Estimated by a model fitted to DFT

The As_Se-As_Zn complex in zinc-blende ZnSe was studied in ML-estimated HSE06 (remark: shallow levels aren't counted), where its ε(0/-2) − E_V equals 2.25 eV.